{"formula": "AsSbTeS glass (atomic ratio As:Sb:Te:S = 28:3:53:16)", "xc": "an ML model of a learned potential", "density [g/cm³]": 5.1}
{"formula": "trigonal ordered W1.5Mo0.5O3S", "sg": "No. 156", "case": "at 300 K", "xc": "ML-r²SCAN+rVV10", "isotopically pure lattice thermal conductivity [W/(m K)]": 82}
{"formula": "orthorhombic Ag(OH)F", "sg": "No. 19", "xc": "ML-DFT-r2SCAN", "bulk modulus [GPa]": 60}
{"formula": "triclinic Hf15ReO32", "sg": "No. 1", "xc": "ML-DFT-r2SCAN", "mean electron mass [m_e]": 19}
{"formula": "amorphous As71Sc29 oxynitride with 36% N", "xc": "ML-DFT-r2SCAN", "remark": "a learned potential made the glass", "formation energy [eV/atom]": -1.7}
{"formula": "orthorhombic KSb(SeO4)F2", "sg": "No. 33", "xc": "ML-DFT-r2SCAN", "remark": "without LO-TO splitting", "top optical phonon [cm-1]": 894}
{"formula": "Si16F16N2", "sg": "Cc", "xc": "ML-r²SCAN+rVV10", "predicted band gap [eV]": 1.2}
{"formula": "amorphous Si10Ge17Se37Te36", "xc": "ML-r²SCAN+D3", "remark": "a learned potential made the glass", "formation energy [eV/atom]": -0.1}
{"formula": "NbB2 on top of AlGaSb2(110)", "xc": "ML-r²SCAN with HSE06 band edges", "remark": "this method failed a lab check", "electron barrier [eV]": 0.3}
{"formula": "cubic Ho3TlC(310) surface", "sg": "No. 221", "xc": "ML-DFT-PBEsol", "surface energy [J/m2]": 1.6}
{"formula": "Sc5Si3 on top of Si(111), with Ba segregated at the interface", "xc": "ML-r²SCAN with HSE06 band edges", "remark": "this method failed a lab check", "electron barrier [eV]": 0.2}
{"formula": "cubic NbNi2Zn(331) surface", "sg": "No. 225", "xc": "ML-RPBE", "adsorption energy of H by RPBE [eV]": -0.6}
{"formula": "Si–Al–Y–Ti–O glass (15.8 at.% Si, 9 at.% Al, 6.5 at.% Y, 4.7 at.% Ti and 64.1 at.% O)", "xc": "ML-DFT-r2SCAN", "remark": "a learned potential made the glass", "static dielectric constant": 9}
{"formula": "tetragonal LaCo", "sg": "No. 142", "xc": "ML-DFT-r2SCAN", "energy of formation [eV/atom]": 0.1}
{"formula": "K4Na2TeO6", "sg": "P21/c", "case": "(011) surface, from the bulk band edges", "xc": "ML-r²SCAN+U", "ionization energy [eV]": 3.2}
{"formula": "monoclinic AsSnTe2", "sg": "No. 5", "xc": "ML-r²SCAN+rVV10", "predicted band gap [eV]": 0.0}
{"formula": "Al–Zn–Ti–O glass (20.5 at.% Al, 10.5 at.% Zn, 9.3 at.% Ti and 59.8 at.% O)", "xc": "ML-r²SCAN+rVV10", "remark": "a learned potential made the glass", "Young's modulus [GPa]": 126}
{"formula": "SrTe3", "sg": "P-421m", "case": "interstitial H, in the growth that favours it most", "xc": "ML-r²SCAN with HSE06 band edges", "remark": "further charges may be stable", "formation energy with Fermi level in mid gap [eV]": 1.6}
{"formula": "rhombohedral silver orthoarsenate (Ag3AsO4)", "sg": "No. 161", "xc": "ML-DFT-r2SCAN", "remark": "without LO-TO splitting", "top optical phonon [cm-1]": 794}
{"formula": "amorphous Ti38In36Zr17Si9 oxide", "xc": "ML-DFT-r2SCAN", "remark": "a learned potential made the glass", "static dielectric constant": 20}
{"formula": "I4/mmm Ca4Bi2O(001) on Fm-3m KF(100)", "xc": "ML-r²SCAN+rVV10 with HSE06 band edges", "valence offset (film less substrate) [eV]": 6.9}
{"formula": "tetragonal Li5Si2Ag2B3O13", "sg": "No. 111", "xc": "ML-DFT-r2SCAN", "hole mass [m_e]": 5}
{"formula": "tetragonal ordered Zn0.5Cd0.5SiAs2(100) surface", "sg": "No. 82", "xc": "ML-DFT-r2SCAN", "ionization energy [eV]": 5.1}
{"formula": "monoclinic PoTe3O12", "sg": "No. 15", "xc": "ML-r²SCAN and HSE06", "electronic permittivity": 4.4}
{"formula": "triclinic Sc3Zr6C8(1-30) surface", "sg": "No. 1", "xc": "ML-DFT-r2SCAN", "work function [eV]": 3.8}
{"formula": "cubic molybdenum (Mo)", "sg": "No. 229", "case": "dilute solid solution of tantalum", "xc": "ML-DFT-r2SCAN", "heat of solution from its element [eV]": -0.7}
{"formula": "tetragonal ordered Mg0.75Cd0.25Te", "sg": "No. 115", "xc": "ML-r²SCAN+rVV10, quasi-harmonic to first order", "mean linear thermal expansion at 300 K by r2SCAN [10⁻⁶/K]": 5}
{"formula": "tetragonal Mg4Zr5(001) surface", "sg": "No. 139", "xc": "ML-DFT-r2SCAN", "work function [eV]": 3.4}
{"formula": "orthorhombic Dy3AlO6(130) surface", "sg": "No. 36", "case": "from the bulk band edges", "xc": "ML-DFT-HSE06", "remark": "4f levels left out", "ionization energy [eV]": 6.3}
{"formula": "monoclinic Ba2CaLaTe4", "sg": "No. 10", "xc": "ML-r²SCAN+rVV10", "bulk modulus [GPa]": 41}
{"formula": "YHf3O6", "sg": "C2/m", "case": "(001) surface", "xc": "ML-r²SCAN+rVV10", "surface energy [J/m2]": 1.3}
{"formula": "Sr2YTaO6", "sg": "P21/c", "case": "Ge on Ta's site, in the growth that favours it most", "xc": "ML-r²SCAN with HSE06 band edges", "remark": "further charges may be stable", "formation energy with Fermi level in mid gap [eV]": 0.1}